A fitted model's guesses for possibly hypothetical materials (not simulated directly)

Al₀.₆₈₇₅In₀.₃₁₂₅N/Ga₀.₆₈₇₅Al₀.₃₁₂₅N heterostructure on a (10−10) GaN substrate; ML-HSE06 + spin-orbit coupling (remark: this method failed a lab check); Ev(In₀.₃₁₂₅Al₀.₆₈₇₅N) - Ev(Al₀.₃₁₂₅Ga₀.₆₈₇₅N): 0.1 eV
Si0.5Ge0.5/Si0.40625Ge0.59375 on Si0.875Ge0.125(001); ML-HSE06 + spin-orbit coupling (remark: this method failed a lab check); Ev(Si₀.₅Ge₀.₅) - Ev(Si₀.₄₀₆₂₅Ge₀.₅₉₃₇₅): -0.1 eV
InP₀.₈₁₂₅As₀.₁₈₇₅/InP₀.₈₇₅As₀.₁₂₅ heterostructure on a (001) InP substrate; ML-HSE06 + spin-orbit coupling (remark: this method failed a lab check); Ev(InAs₀.₁₈₇₅P₀.₈₁₂₅) - Ev(InAs₀.₁₂₅P₀.₈₇₅): 0.0 eV
In₀.₈₇₅Al₀.₁₂₅As₀.₅P₀.₅/MgS heterostructure on a (001) InP substrate; ML-HSE06 + spin-orbit coupling (remark: this method failed a lab check); Ev(In₀.₈₇₅Al₀.₁₂₅As₀.₅P₀.₅) - Ev(MgS): 2.1 eV
ZnTe/In0.625Al0.0625Ga0.3125As on AlAs0.625Sb0.375(001); ML-HSE06 + spin-orbit coupling (remark: this method failed a lab check); Ev(ZnTe) - Ev(In₀.₆₂₅Al₀.₀₆₂₅Ga₀.₃₁₂₅As): 0.1 eV
GaAs0.3125Sb0.6875/In0.125Ga0.875P on GaAs(001); ML-HSE06 + spin-orbit coupling (remark: this method failed a lab check); Ev(GaAs₀.₃₁₂₅Sb₀.₆₈₇₅) - Ev(In₀.₁₂₅Ga₀.₈₇₅P): 1.2 eV
Ge/AlAs0.9375P0.0625 on InP(001); ML-HSE06 + spin-orbit coupling (remark: this method failed a lab check); Ev(Ge) - Ev(AlAs₀.₉₃₇₅P₀.₀₆₂₅): 1.1 eV
InAs0.0625P0.9375/CdS0.625Se0.375 on CdS(001); ML-HSE06 + spin-orbit coupling (remark: this method failed a lab check); Ev(InAs₀.₀₆₂₅P₀.₉₃₇₅) - Ev(CdS₀.₆₂₅Se₀.₃₇₅): 0.7 eV
In0.25Al0.75As/Al0.3125Ga0.6875Sb on AlAs0.375Sb0.625(001); ML-HSE06 + spin-orbit coupling (remark: this method failed a lab check); Ev(In₀.₂₅Al₀.₇₅As) - Ev(Al₀.₃₁₂₅Ga₀.₆₈₇₅Sb): -0.9 eV
ZnSe/In₀.₅Al₀.₅As₀.₃₁₂₅P₀.₆₈₇₅ heterostructure on a (001) InP substrate; ML-HSE06 + spin-orbit coupling (remark: this method failed a lab check); Ev(ZnSe) - Ev(In₀.₅Al₀.₅As₀.₃₁₂₅P₀.₆₈₇₅): -0.3 eV
Zn₀.₁₂₅Cd₀.₈₇₅S₀.₈₇₅Te₀.₁₂₅/InP heterostructure on a (001) InP substrate; ML-HSE06 + spin-orbit coupling (remark: this method failed a lab check); Ev(Zn₀.₁₂₅Cd₀.₈₇₅S₀.₈₇₅Te₀.₁₂₅) - Ev(InP): -0.4 eV
Ge₀.₅Si₀.₅/Ge₀.₂₈₁₂₅Si₀.₇₁₈₇₅ heterostructure on a (001) Ge substrate; ML-HSE06 + spin-orbit coupling (remark: this method failed a lab check); Ev(Si₀.₅Ge₀.₅) - Ev(Si₀.₇₁₈₇₅Ge₀.₂₈₁₂₅): 0.1 eV
In₀.₉₃₇₅Ga₀.₀₆₂₅As₀.₀₆₂₅P₀.₉₃₇₅/Ga₀.₀₆₂₅In₀.₉₃₇₅P heterostructure on a (001) InP substrate; ML-HSE06 + spin-orbit coupling (remark: this method failed a lab check); Ev(In₀.₉₃₇₅Ga₀.₀₆₂₅As₀.₀₆₂₅P₀.₉₃₇₅) - Ev(In₀.₉₃₇₅Ga₀.₀₆₂₅P): 0.0 eV
GaAs/Al₀.₅In₀.₅P heterostructure on a (110) Ge substrate; ML-HSE06 + spin-orbit coupling (remark: this method failed a lab check); Ev(GaAs) - Ev(In₀.₅Al₀.₅P): 0.8 eV
Al₀.₈₁₂₅Ga₀.₁₈₇₅As₀.₀₆₂₅Sb₀.₉₃₇₅/GaSb heterostructure on a (001) Al₀.₆₈₇₅Ga₀.₃₁₂₅Sb substrate; ML-HSE06 + spin-orbit coupling (remark: this method failed a lab check); Ev(Al₀.₈₁₂₅Ga₀.₁₈₇₅As₀.₀₆₂₅Sb₀.₉₃₇₅) - Ev(GaSb): -0.4 eV
Ge₀.₀₉₃₇₅Si₀.₉₀₆₂₅/Si heterostructure on a (001) Si substrate; ML-HSE06 + spin-orbit coupling (remark: this method failed a lab check); Ev(Si₀.₉₀₆₂₅Ge₀.₀₉₃₇₅) - Ev(Si): 0.1 eV
AlN/In₀.₁₂₅Al₀.₃₇₅Ga₀.₅N heterostructure on a (0001) GaN substrate; ML-HSE06 + spin-orbit coupling (remark: this method failed a lab check); Ev(AlN) - Ev(In₀.₁₂₅Al₀.₃₇₅Ga₀.₅N): -0.4 eV
Al0.5625Ga0.4375As0.375Sb0.625/In0.4375Al0.4375Ga0.125As on GaSb(001); ML-HSE06 + spin-orbit coupling (remark: this method failed a lab check); Ev(Al₀.₅₆₂₅Ga₀.₄₃₇₅As₀.₃₇₅Sb₀.₆₂₅) - Ev(In₀.₄₃₇₅Al₀.₄₃₇₅Ga₀.₁₂₅As): 0.3 eV
Ga₀.₄₃₇₅In₀.₅₆₂₅As/Zn₀.₄₃₇₅Cd₀.₅₆₂₅S₀.₃₁₂₅Te₀.₆₈₇₅ heterostructure on a (001) InP substrate; ML-HSE06 + spin-orbit coupling (remark: this method failed a lab check); Ev(In₀.₅₆₂₅Ga₀.₄₃₇₅As) - Ev(Zn₀.₄₃₇₅Cd₀.₅₆₂₅S₀.₃₁₂₅Te₀.₆₈₇₅): 0.1 eV
GaSb/Cd0.3125Mg0.6875Se0.5Te0.5 on GaSb(001); ML-HSE06 + spin-orbit coupling (remark: this method failed a lab check); Ev(GaSb) - Ev(Cd₀.₃₁₂₅Mg₀.₆₈₇₅Se₀.₅Te₀.₅): 1.5 eV
Al0.8125Ga0.1875As/In0.125Ga0.875As0.6875Sb0.3125 on ZnS(110); ML-HSE06 + spin-orbit coupling (remark: this method failed a lab check); Ev(Al₀.₈₁₂₅Ga₀.₁₈₇₅As) - Ev(In₀.₁₂₅Ga₀.₈₇₅As₀.₆₈₇₅Sb₀.₃₁₂₅): -1.1 eV
Ga₀.₁₂₅In₀.₈₇₅As/Al₀.₈₇₅In₀.₁₂₅As heterostructure on a (001) GaSb substrate; ML-HSE06 + spin-orbit coupling (remark: this method failed a lab check); Ev(In₀.₈₇₅Ga₀.₁₂₅As) - Ev(In₀.₁₂₅Al₀.₈₇₅As): 0.2 eV
In0.1875Al0.8125As0.3125P0.6875/Ge0.875Sn0.125 on In0.0625Ga0.9375As(001); ML-HSE06 + spin-orbit coupling (remark: this method failed a lab check); Ev(In₀.₁₈₇₅Al₀.₈₁₂₅As₀.₃₁₂₅P₀.₆₈₇₅) - Ev(Ge₀.₈₇₅Sn₀.₁₂₅): -1.5 eV
GaP/Mg₀.₈₇₅Hg₀.₁₂₅S heterostructure on a (001) GaAs substrate; ML-HSE06 + spin-orbit coupling (remark: this method failed a lab check); Ev(GaP) - Ev(Hg₀.₁₂₅Mg₀.₈₇₅S): 1.7 eV
GaAs/Hg₀.₁₈₇₅Zn₀.₁₈₇₅Mg₀.₆₂₅S heterostructure on a (001) GaP substrate; ML-HSE06 + spin-orbit coupling (remark: this method failed a lab check); Ev(GaAs) - Ev(Hg₀.₁₈₇₅Zn₀.₁₈₇₅Mg₀.₆₂₅S): 1.9 eV
Zn₀.₈₇₅Mg₀.₁₂₅Se₀.₉₃₇₅Te₀.₀₆₂₅/In₀.₅Ga₀.₅As₀.₂₅P₀.₇₅ heterostructure on a (110) In₀.₃₇₅Al₀.₃₁₂₅Ga₀.₃₁₂₅P substrate; ML-HSE06 + spin-orbit coupling (remark: this method failed a lab check); Ev(Zn₀.₈₇₅Mg₀.₁₂₅Se₀.₉₃₇₅Te₀.₀₆₂₅) - Ev(In₀.₅Ga₀.₅As₀.₂₅P₀.₇₅): -0.6 eV
Al₀.₆₈₇₅In₀.₃₁₂₅P/Ga₀.₃₇₅In₀.₆₂₅P heterostructure on a (001) GaAs substrate; ML-HSE06 + spin-orbit coupling (remark: this method failed a lab check); Ev(In₀.₃₁₂₅Al₀.₆₈₇₅P) - Ev(In₀.₆₂₅Ga₀.₃₇₅P): -0.4 eV
InP/Cd₀.₃₇₅Mg₀.₆₂₅S₀.₀₆₂₅Se₀.₉₃₇₅ heterostructure on a (001) GaSb substrate; ML-HSE06 + spin-orbit coupling (remark: this method failed a lab check); Ev(InP) - Ev(Cd₀.₃₇₅Mg₀.₆₂₅S₀.₀₆₂₅Se₀.₉₃₇₅): 1.0 eV
Cd₀.₆₂₅Zn₀.₃₇₅Se/Ga₀.₆₈₇₅In₀.₃₁₂₅As heterostructure on a (001) In₀.₃₇₅Al₀.₆₂₅As substrate; ML-HSE06 + spin-orbit coupling (remark: this method failed a lab check); Ev(Zn₀.₃₇₅Cd₀.₆₂₅Se) - Ev(In₀.₃₁₂₅Ga₀.₆₈₇₅As): -0.8 eV
Ga₀.₉₃₇₅In₀.₀₆₂₅P/GaP heterostructure on a (110) Ge substrate; ML-HSE06 + spin-orbit coupling (remark: this method failed a lab check); Ev(In₀.₀₆₂₅Ga₀.₉₃₇₅P) - Ev(GaP): 0.0 eV
AlSb₀.₁₂₅As₀.₈₇₅/Ga₀.₅₆₂₅Al₀.₄₃₇₅As heterostructure on a (001) GaAs substrate; ML-HSE06 + spin-orbit coupling (remark: this method failed a lab check); Ev(AlAs₀.₈₇₅Sb₀.₁₂₅) - Ev(Al₀.₄₃₇₅Ga₀.₅₆₂₅As): 0.0 eV
Ga₀.₈₁₂₅In₀.₁₈₇₅As/Ga₀.₉₃₇₅In₀.₀₆₂₅P heterostructure on a (001) In₀.₁₂₅Ga₀.₈₇₅As substrate; ML-HSE06 + spin-orbit coupling (remark: this method failed a lab check); Ev(In₀.₁₈₇₅Ga₀.₈₁₂₅As) - Ev(In₀.₀₆₂₅Ga₀.₉₃₇₅P): 0.3 eV